interface of AlAs0.125P0.875 with In0.0625Al0.125Ga0.8125As on GaAs(001) by ML-HSE06+SOC => predicted bandgap of the second layer 1.36 eV
interface of Hg0.3125Zn0.3125Cd0.375S0.1875Se0.8125 with Al0.625Ga0.375As0.6875Sb0.3125 on InP(001) by ML-HSE06+SOC => predicted bandgap of the second layer 1.54 eV
In0.75Ga0.25As0.5625P0.4375/Hg0.6875Cd0.3125S0.8125Te0.1875 on In0.375Al0.625As(110) by ML-HSE06+SOC => predicted bandgap of the second layer 0.507 eV
interface of InP with Al0.0625Ga0.9375Sb on InP(001) by ML-HSE06+SOC => predicted bandgap of the second layer 0.69 eV